crystal, space group, method, width of hyperbolic range [eV]
Y2Zr6Ga7Pd5, Fmmm, ML-r2SCAN, 0.00